## GaHf2As (gallium hafnium arsenide) (I-42d)
ML-HSE06 hybrid DFT results
predicted band gap: 0.00 eV

## C10H22CoHf4O16As4 (P-1)
ML-HSE06 hybrid DFT results
predicted band gap: 4.50 eV

## La2SnO4 (lanthanum tin oxide) (C2/c)
ML-HSE06 hybrid DFT results
predicted band gap: 2.69 eV

## Rb3CuSb2O4F8 (Pbca)
ML-HSE06 hybrid DFT results
predicted band gap: 3.10 eV

## NiZrO3 (nickel zirconium oxide) (R32)
ML-HSE06 hybrid DFT results
predicted band gap: 4.78 eV

## CsNaWOF6 (Cmc2_1)
ML-HSE06 hybrid DFT results
predicted band gap: 6.18 eV

## Ca4SiPH4Br3 (P2_1/c)
ML-HSE06 hybrid DFT results
predicted band gap: 2.59 eV

## Tl3LuTe3 (thallium lutetium telluride) (P2_1/m)
ML-HSE06 hybrid DFT results
predicted band gap: 0.97 eV

## BePtCl6 (beryllium platinum chloride) (P1)
ML-HSE06 hybrid DFT results
predicted band gap: 2.97 eV

## C7H11NO7 (P2_1)
ML-HSE06 hybrid DFT results
predicted band gap: 5.89 eV

## Al2Ge2O7 (P2/m)
ML-HSE06 hybrid DFT results
predicted band gap: 5.18 eV

## LuTlIrRh2O8 (Pmn2_1)
ML-HSE06 hybrid DFT results
predicted band gap: 0.25 eV

## TiNbO4 (C2/m)
ML-HSE06 hybrid DFT results
predicted band gap: 1.23 eV

## LuO(BrO3) (Aem2)
ML-HSE06 hybrid DFT results
predicted band gap: 4.83 eV

## Mn5O6 (C2/c)
ML-HSE06 with spin-orbit coupling results
predicted band gap: 1.78 eV

## Y2O2(SO4) (I-42m)
ML-HSE06 hybrid DFT results
predicted band gap: 7.06 eV

## Mg2SnGeAs4 (I-4)
ML-HSE06 hybrid DFT results
predicted band gap: 1.51 eV

## TlPd2F5 (thallium palladium fluoride) (Imma)
ML-HSE06 hybrid DFT results
predicted band gap: 2.19 eV

## ZnCoP2O7 (C2)
ML-HSE06 hybrid DFT results
predicted band gap: 4.99 eV

## Ca4AuGaN2 (P-4m2)
ML-HSE06 hybrid DFT results
predicted band gap: 0.00 eV

## Ca16MnPt7O32 (calcium manganese platinum oxide) (P1)
ML-HSE06 hybrid DFT results
predicted band gap: 3.00 eV

## Ba3ReO5Cl2 (Cmcm)
ML-HSE06 hybrid DFT results
predicted band gap: 2.42 eV

## LiTiNbO5 (Pnma)
ML-DD-r2SCANH with spin-orbit coupling results
predicted band gap: 5.58 eV

## intermetallic Ba3Ir (Pnma)
ML-HSE06 hybrid DFT results
predicted band gap: 0.00 eV

## Ag2MnSe3 (silver manganese selenide) (Pnma)
ML-HSE06 hybrid DFT results
predicted band gap: 0.00 eV

## C9H12N2O2S (P21)
ML-HSE06 hybrid DFT results
predicted band gap: 4.69 eV

## C28H28N4O2S2 (P-1)
ML-HSE06 hybrid DFT results
predicted band gap: 3.56 eV

## CH3O4PZn (R-3)
ML-HSE06 hybrid DFT results
predicted band gap: 6.67 eV

## intermetallic Sc2RuAg (Fm-3m)
ML-HSE06 hybrid DFT results
predicted band gap: 0.00 eV

## Y8O11 (yttrium oxide) (Cc)
ML-DD-r2SCANH with spin-orbit coupling results
predicted band gap: 2.21 eV

## intermetallic ZrNiZn4 (Amm2)
ML-HSE06 hybrid DFT results
predicted band gap: 0.00 eV

## LiCu5Al6Sn11Sb20Te4 (P1)
ML-HSE06 hybrid DFT results
predicted band gap: 0.53 eV